crystal & symmetry & theory & formation energy [eV per atom] \\
\hline
SrBiOBr2F & #129 & ML-r2SCAN & -2.29 \\
GeMoSe5 & P21 & ML-r2SCAN+rVV10 & -0.40 \\
RbNaCdSe2 & #156 & ML-r2SCAN+rVV10 & -1.13 \\
Sc2Mg6N & #164 & ML-r2SCAN & -0.45 \\
Tl2W3O7 & #2 & ML-r2SCAN & -1.82 \\
YV6Ni4RuO19 & #148 & ML-r2SCAN+U & -2.15 \\
Cu6TaNbS8 & #115 & ML-HSE06 & -0.76 \\
KLuBeF6 & #11 & ML-r2SCAN & -3.85 \\
Ca16Y24AuPt23 & #38 & ML-r2SCAN & -1.00 \\
BaGeSi & #47 & ML-PBEsol & -0.46 \\
Mn3CoZn2 & #141 & ML-r2SCAN & -0.10 \\
Y8Ta2Ni3Ge12C4 & #25 & ML-r2SCAN & -0.66 \\